Estimated by a model fitted to DFT

When ruthenium dioxide (101) deposited on iridium(111) is calculated with ML-predicted r2SCAN+rVV10, the ideal work of separation is 2.4 J m⁻².
We ran ML-predicted r2SCAN+rVV10 on molybdenum monocarbide (10-11) deposited on Ir3Si(110) and found that its ideal work of separation is 5.2 J m⁻².
We ran ML-predicted r2SCAN+rVV10 on Hf(0001) on Ta2O5(100) (B-type pentoxide structure) (remark: this method failed a lab check: a work of adhesion's change between two substrates) and found that its ideal work of separation is 2.9 J m⁻².
When Nb4AlC3(0001) deposited on aluminum nitride (0001)A is calculated with ML-predicted r2SCAN+rVV10 (remark: this method failed a lab check: work of separation), the ideal work of separation is 4 J m⁻².
When PdCoO2(0001) deposited on magnesium pyrovanadate (010) is calculated with ML-predicted r2SCAN+rVV10 (remark: this method failed a lab check: work of separation), the ideal work of separation is 1.8 J m⁻².
We ran ML-predicted r2SCAN+rVV10 on iron(110) deposited on potassium hexafluorosilicate (110) (remark: this method failed a lab check: work of separation) and found that its ideal work of separation is 0.4 J m⁻².
We ran ML-predicted r2SCAN+rVV10 on magnesium cyanamide (01-12) deposited on Y6WO12(01-12) and found that its ideal work of separation is 1.1 J m⁻².
We ran ML-predicted r2SCAN+rVV10 on terbium monotelluride (100) deposited on YPd3(100) and found that its ideal work of separation is 2.2 J m⁻².